Machine-learned estimates follow: all values approximate what the named method would give, and none is a calculation or measurement. Some random noise has been added.

The ML-estimated HSE number for the association energy (neutral pair from neutral constituents, positive = bound) of the complex formed by an interstitial Pt atom and an interstitial Sc atom in zinc telluride (ZnTe) (F4̄3m) is 1.4 eV.
The ML-estimated HSE number for the binding energy Eb (neutral pair from neutral constituents, positive = bound) of a Zn_{i}-V_{Mg} pair in B1 MgO is 11.15 eV.
System: Se incorporated on the As sublattice neighboring the Cr interstitial (Se(As)–Cr(i)) in zinc-blende aluminium arsenide (#216); functional: ML-estimated HSE; binding energy (positive if they attract) (between neutral defects): about 0.1 eV.
The ML-estimated HSE prediction for the binding energy E_b (neutral defects, isolated defects minus complex) of a Ni–Cl defect pair (Ni_i–Cl_O) in rutile SnO2 (P4_2/mnm) is about -0.3 eV.
Note on a vacancy of O next to As on Sc's site in cubic Sc2O3 (Ia-3): E_bind (isolated defects minus complex) for neutral pair from neutral constituents with ML-estimated HSE is about 1.75 eV.
The predicted binding energy (positive if they attract) (between neutral defects) for a vacancy on the zinc sublattice adjacent to interstitial scandium in wurtzite zinc oxide, using ML-estimated HSE, is 7.6 eV.
For the complex formed by a Te-on-O substitution and a Si vacancy defect ($\mathrm{Te_{O}}$–$\mathrm{Vac_{Si}}$) in sinoite (disilicon dinitride oxide), the complex binding energy (energy cost of separating the pair) for neutral defects expected from ML-estimated HSE is about 5.93 eV.
At the ML-estimated HSE level, the association energy (neutral pair from neutral constituents, isolated defects minus complex) for Si on N's site next to interstitial Pt in h-BN (P63/mmc) is 4.5 eV.
This section concerns Mo on Ga's site next to interstitial S in β-Ga2O3 (C2/m), whose complex binding energy (positive means attraction) for neutral pair from neutral constituents in ML-estimated HSE is 1.1 eV.
Q: What is the ML-estimated HSE neutral complex binding energy for a single hafnium adatom immediately neighbouring one germanium atom in place of a host W atom in tungsten disulfide monolayer? A: about 3.3 eV.
Our ML-estimated HSE estimate of the binding energy (positive if they attract) (between neutral defects) for a vacancy of Ti next to Mg on Sr's site in tetragonal SrTiO3 (I4/mcm) is 1.1 eV.
